Estimated by a model fitted to DFT

ML-HSE06 predicts that a complex of a vanadium interstitial and a Zr-site vacancy in monoclinic zirconia (remark: shallow levels aren't counted) has a transition level below conduction band (+3/+2) of 4.54 eV.